## Ba4 O17 Pb2 V4 (P21/c), Mn atom occupying a Pb lattice site
ML-HSE06 results
remark: further charges may be stable
(0/+) charge transition level above the VBM: 1.41 eV

## Ca2 Hf1 O4 (Pbam), Nb atom occupying a Hf lattice site
ML-DD-RSH-CAM results
remark: further charges may be stable
(0/+) charge transition level above the VBM: 4.41 eV

## Ac1 Ga1 O3 (Pnma), Ac antisite on the Ga site
ML-HSE06 results
remark: further charges may be stable
(0/+) charge transition level above the VBM: 0.66 eV

## AlP3N6 (Ia-3), N vacancy
ML-HSE06 results
remark: further charges may be stable
(0/+) charge transition level above the VBM: 2.60 eV